Properties predicted by machine learning.

Calculations on the CrVO4-type InVO4(001)/L12 NbRh3(110) interface with ML-r2SCAN+rVV10 (remark: this method failed a lab check) yield an ideal work of separation (W_sep) of 2.67 J/m^2.